| formula | symmetry | method | electron effective mass [m_0] |
|---|---|---|---|
| CsAgHfSe2S | R-3 | ML-r2SCAN+rVV10 | 0.88 |
| Ba2Pd3O8 | R-3m, No. 166 | ML-r2SCAN | 2.46 |